According to ML-r2SCAN+rVV10 with HSE06 band edges, a LiBr (100) [Fm-3m]/PbSe (100) [Fm-3m] junction has a valence band lineup (LiBr measured from PbSe) of -2.50 eV.

According to ML-r2SCAN+rVV10 with HSE06 band edges, a ZrS3 (001) [P21/m]/Cu2S (100) [P43212] junction has a valence band lineup (ZrS3 measured from Cu2S) of -1.16 eV.

According to ML-r2SCAN+rVV10 with HSE06 band edges, a FeSi (110) [P213]/TiO2 (110) [P42/mnm] junction has a valence band lineup (FeSi measured from TiO2) of 2.35 eV.

At the ML-r2SCAN+rVV10 with HSE06 band edges level, a Ba2ZrO4 (001) [I4/mmm]/GeO2 (100) [P42/mnm] junction shows a valence band lineup (Ba2ZrO4 measured from GeO2) of 3.28 eV.

At the ML-r2SCAN+rVV10 with HSE06 band edges level, a LiF (100) [Fm-3m]/Bi2GeO5 (100) [Cmc21] junction shows a valence band lineup (LiF measured from Bi2GeO5) of -2.10 eV.

According to ML-r2SCAN+rVV10 with HSE06 band edges, a BeO (10-10) [P63mc]/GdVO4 (110) [I41/amd] junction (remark: 4f levels left out) has a valence band lineup (BeO measured from GdVO4) of 0.75 eV.

At the ML-r2SCAN+rVV10 with HSE06 band edges level, a SrF2 (110) [Fm-3m]/SrO (100) [Fm-3m] junction shows a valence band lineup (SrF2 measured from SrO) of -3.89 eV.

At the ML-r2SCAN+rVV10 with HSE06 band edges level, a NaCl (110) [Fm-3m]/KF (100) [Fm-3m] junction shows a valence band lineup (NaCl measured from KF) of 1.52 eV.

According to ML-r2SCAN+rVV10 with HSE06 band edges, a CdSe (111)A [F-43m]/MnTiO3 (0001) [R-3] junction has a valence band lineup (CdSe measured from MnTiO3) of 0.58 eV.

At the ML-r2SCAN+rVV10 with HSE06 band edges level, a MgPdF6 (01-12) [R-3]/Sr4As2O (001) [I4/mmm] junction shows a valence band lineup (MgPdF6 measured from Sr4As2O) of -3.35 eV.

At the ML-r2SCAN+rVV10 with HSE06 band edges level, a K2Pt (111) [Fm-3m]/Au2O3 (010) [Fdd2] junction shows a valence band lineup (K2Pt measured from Au2O3) of 0.36 eV.

According to ML-r2SCAN+rVV10 with HSE06 band edges, a MoTe2 (0001) [P63/mmc]/CuInS2 (110) [I-42d] junction has a valence band lineup (MoTe2 measured from CuInS2) of 0.34 eV.